Machine-learning estimates, not calculations

formula, space group, case, functional, remark, result
monoclinic ZrO2, -, Sc_Zr-Be_i pair, ML-estimated HSE06, shallow levels aren't counted, E_C − ε(+2/+1) 5.04 eV
MoS2, P63/mmc, "interstitial Cl diffusion, bulk 2H, charge -1", ML-r2SCAN, -, kinetic barrier to long-range diffusion 1.01 eV
4H-SiC, -, Sc on Si's site next to interstitial Li, ML-predicted HSE06, shallow levels aren't counted, ε(+1/0) above the valence band maximum 0.12 eV
monoclinic HfO2, -, B_Hf-In_Hf complex, ML-estimated HSE06, -, binding energy (positive if they attract) (Fermi level at the host's own trapped hole's level) 0.87 eV
low quartz (SiO2), -, Na_i-Na_i pair, surrogate HSE06, -, binding energy with pair and constituents neutral 3.46 eV
rock-salt MgO, -, complex of B replacing a Mg atom and a Cr_i interstitial, ML-predicted HSE06, shallow levels aren't counted, position of the +1/0 level above the VBM 5.55 eV
α-Al2O3, -, Zn on Al's site next to interstitial O, estimated HSE06, -, binding energy of the +1 complex 0.77 eV
wurtzite GaN, -, complex of substitutional F on the N sublattice and a Sn atom occupying a Ga site, ML-predicted HSE06, shallow levels aren't counted, ε(+3/+1) referenced to the valence band edge 1.44 eV
quartz-type GeO2, -, Sn on Ge's site next to Zn on Ge's site, ML-HSE06, -, binding energy (positive if they attract) (Sn_Ge(0) + Zn_Ge(+1) → Sn_Ge–Zn_Ge(+1)) 0.43 eV
hafnon (HfSiO4), -, complex of Ga at a Hf site and substitutional K on the Si sublattice, estimated HSE06, shallow levels aren't counted, E(+2/+1) − E_VBM 0.19 eV
"crystalline InGaZnO4, with Ga and Zn ordered in rows", -, As on Zn's site next to Y on Ga's site, surrogate HSE06, -, neutral-state association energy 0.2 eV
bixbyite In2O3, Ia-3, lanthanum atom occupying an indium site beside substitutional calcium on the indium sublattice, ML-estimated HSE06, -, pair binding energy for a Fermi level at the host's own trapped hole's level 0.24 eV